Estimated by a model fitted to DFT

Crystal; Space group; System; Method; Remark; Result
ZnTe; -; Na_Zn–V_Zn pair; ML-estimated HSE06 hybrid DFT; shallow levels aren't counted; (−/2−) defect level above the top of the valence band 0.71 eV
AlN; -; Ge_Al–Coᵢ pair; estimated HSE06 hybrid DFT; -; binding energy Eb (isolated defects minus complex) for EF at midgap -0.63 eV
monoclinic ZrO₂; P2₁/c, No. 14; vacancy-mediated I diffusion on the O sublattice, triply positive; estimated r2SCAN meta-GGA; -; migration barrier 2.43 eV
rutile SnO2; P42/mnm; C on O's site next to interstitial F; ML-HSE06 hybrid DFT; -; binding energy Eb (isolated defects minus complex) for (C_O–Fᵢ)•••• formed from C_O•••• + Fᵢ× 2.02 eV